Task: estimate the ML-r2SCAN result for Ti6CuSb2 in P-62m.
Answer: B 123 GPa

Task: estimate the ML-r2SCAN result for In5Zn2MgLa2Si2 in P4/mmm, tetragonal.
Answer: B 61 GPa

Q: What does ML-r2SCAN give for LaZr4Sn6 in I-42m?
A: The B is 87 GPa.

Task: estimate the ML-r2SCAN result for LaMg11In in P-6m2.
Answer: B 41 GPa

Task: estimate the ML-r2SCAN result for In5CoCa in P4/mmm, tetragonal.
Answer: B 57 GPa

Q: What does ML-r2SCAN give for VSrSe2 in P-3m1, trigonal?
A: The B is 60 GPa.

Q: What does ML-r2SCAN give for TeNiBi in F-43m, cubic?
A: The B is 79 GPa.

Q: What does ML-r2SCAN give for AgSc2Zr in Cmcm, orthorhombic?
A: The B is 76 GPa.

Q: What does ML-r2SCAN give for In3AgAl2 in P4/mmm, tetragonal?
A: The B is 61 GPa.

Q: What does ML-r2SCAN+U give for Ba6Cu2NiRu3O18 in C2?
A: The B is 108 GPa.

Q: What does ML-r2SCAN give for CuSn(PO4)2 in P-1?
A: The B is 44 GPa.

Task: estimate the ML-r2SCAN result for Pd8Ag4Ni12Y9S3 in P1, triclinic.
Answer: B 121 GPa